Surrogate-model predictions for known or invented materials (not simulated directly).

Pb3IrTc (Pbcn, no. 60); ML-HSE; predicted E_gap 0.0 eV
chromium germanium telluride (CrGeTe3) (R-3, no. 148); ML-HSE; predicted E_gap 0.8 eV